trigonal TeInPuO$_6$ (P$\bar{3}$1c, trigonal) by ML-r2SCAN+U -> hole mass 11.3 m₀